Rough figures, taken from calculations and perturbed at random

wurtzite GaN, Si substituting Ga and migrating via a Ga vacancy [-2] / approximate r2SCAN / activation energy for migration (within the (0 0 1) plane): 3.38 eV